Estimated by a model fitted to DFT

With surrogate HSE06, we obtain for arsenic on the carbon site next to a V_Si vacancy in 4H-SiC (P63mc) (remark: shallow levels aren't counted) a ε(-1/-2) measured down from the conduction band edge of 0.65 eV.